Calculated results with some random noise added

monoclinic ZrO2, F atom occupying an O site paired with La replacing a Zr atom | approximate HSE06 (remark: the host may rearrange around F_O–La_Zr(+2)) | +2/+1 ionization level above the VBM: 0.71 eV
zinc-blende InP, In monovacancy with Si occupying one In site as its nearest neighbour | approximate HSE06 (remark: Si_In–v_In(+1) can rearrange into a lower defect; the host may rearrange around Si_In–v_In(+1); Si_In–v_In can rearrange into a lower defect) | thermodynamic charge transition level (+1/0) from the valence band: 0.09 eV
periclase (MgO), Li on Mg's site next to a vacancy of O | approximate HSE06 | ε(+1/0) referenced to the valence band edge: 3.78 eV
monoclinic HfO2, nearest-neighbor pair of a vacancy on the O site and S in place of one O atom | approximate HSE06 (remark: a level of S_O–v_O may be missing) | transition level above valence band (+2/+1): 4.26 eV
4H-SiC, N on C's site next to a vacancy of Si | approximate HSE06 (remark: N_C–v_Si can rearrange into a lower defect) | E(0/-1) − E_VBM: 1.64 eV
bulk hexagonal BN, nearest-neighbour pair of Mg occupying one B site and an empty B lattice site | approximate HSE06 (remark: Mg_B–v_B(+1) can rearrange into a lower defect; Mg_B–v_B(0) can rearrange into a lower defect; Mg_B–v_B(0) has rearranged away from the named sites; Mg_B–v_B can rearrange into a lower defect) | +1/0 level, VBM-referenced: 0.54 eV
orthorhombic Si2N2O, N at an O site paired with a missing O atom | approximate HSE06 | transition level above valence band (+1/0): 1.68 eV
hafnon (HfSiO4), Hf vacancy | approximate HSE06 | position of the 0/-2 level above the VBM: 1.92 eV
wurtzite AlN (P63mc), Zr on the Al site | approximate HSE06 | (0/-1) level measured from the valence band maximum: 4.74 eV
cuprite (Cu2O), Cu vacancy | approximate HSE06 (remark: the host may rearrange around v_Cu(0)) | ε(0/-1) above the valence band maximum: 0.17 eV
wurtzite GaN (P63mc), Mn_Ga-Sn_Ga pair | approximate HSE06 | ε(+1/0) − E_V: 1.38 eV
wurtzite BeO, complex of lithium at a beryllium site and a hydrogen atom at an interstitial site | approximate HSE06 | E(+1/0) − E_VBM: 0.28 eV
beta-Si3N4, C atom occupying a Si site next to a vacancy on the Si site | approximate HSE06 (remark: C_Si–v_Si(-4) may not be converged; some electrons of C_Si–v_Si(-6) may be the host's own; C_Si–v_Si(-6) may not be converged; C_Si–v_Si can rearrange into a lower defect) | transition level above valence band (-4/-6): 5.16 eV
zircon (ZrSiO4), Al on Si's site next to N on O's site | approximate HSE06 (remark: the host may rearrange around Al_Si–N_O(+2)) | transition level for +2/-1 relative to the VBM: 2.31 eV
diamond cubic Si (Fd-3m), N on Si's site | approximate HSE06 | transition level above valence band (0/-1): 0.94 eV
zinc-blende BAs, Si_As-V_B complex | approximate HSE06 | thermodynamic 0/-1 level above the valence band: 0.83 eV
B4 ZnO, nearest-neighbor pair of a V_Zn vacancy and the Zn vacancy | approximate HSE06 (remark: v_Zn–v_Zn(-4) may not be converged) | thermodynamic -3/-4 level above the valence band: 2.25 eV
tetragonal SrTiO3, vacant Sr site in the first coordination shell of Nb occupying one Ti site | approximate HSE06 (remark: sensitive to the host's soft mode; the perfect host can distort, which the reference lacks; the host may rearrange around Nb_Ti–v_Sr(+2); a lower state of Nb_Ti–v_Sr(+2) may be missing) | position of the +2/-1 level above the VBM: 0.72 eV
α-Al2O3, Cl_O-Hf_Al complex | approximate HSE06 (remark: the host may rearrange around Cl_O–Hf_Al(-2); the host may rearrange around Cl_O–Hf_Al(-3); some electrons of Cl_O–Hf_Al(-3) may be the host's own; a lower state of Cl_O–Hf_Al(-3) may be missing) | transition level for -2/-3 relative to the VBM: 7.96 eV
bixbyite In2O3, C substituting for O immediately neighbouring Ge on the In sublattice | approximate HSE06 (remark: at or just beyond a band edge in HSE06) | +3/0 charge-state transition energy above the VBM: 2.35 eV
HfZrO4 (Pc), C_O-Sc_Hf pair, an ordered alloy | approximate HSE06 | transition level above valence band (+2/+1): 3.03 eV
hexagonal La2O3, single O interstitial immediately neighbouring O at an interstitial site | approximate HSE06 | +2/0 level, VBM-referenced: 0.7 eV
rhombohedral perovskite LaAlO3, F substituting for O paired with Hf on the Al site | approximate HSE06 | +2/+1 level relative to the VBM: 4.82 eV
bixbyite Sc2O3, Al in place of one Sc atom | approximate HSE06 | ε(+1/0) − E_V: -0.29 eV
α-quartz SiO2, interstitial F beside an Al atom occupying a Si site | approximate HSE06 (remark: Al_Si–F_i can rearrange into a lower defect) | ε(-1/-2) − E_V: 3.33 eV
zinc-blende GaAs (F-43m), substitutional As on the Ga site and the B-on-Ga substitution on neighbouring sites | approximate HSE06 | transition level above valence band (+2/+1): 0.07 eV
diamond (C), substitutional Mg on the C site directly beside O occupying one C site | approximate HSE06 | thermodynamic 0/-1 level above the valence band: 2.02 eV
zinc-blende AlAs, Te on As's site next to Te on As's site | approximate HSE06 (remark: the host may rearrange around Te_As–Te_As(0)) | +2/0 charge-state transition energy above the VBM: 2.04 eV
fluorite CaF2, Na in place of one Ca atom next to interstitial H | approximate HSE06 | ε(0/-2) − E_V: 7.16 eV
crystalline InGaZnO4, with Ga and Zn ordered in rows, Li-on-Zn substitution in the first coordination shell of N on the O sublattice | approximate HSE06 | transition level above valence band (-1/-2): 2.88 eV
bulk 2H-WS2, vacancy on the S site | approximate HSE06 | 0/-1 level relative to the VBM: 1 eV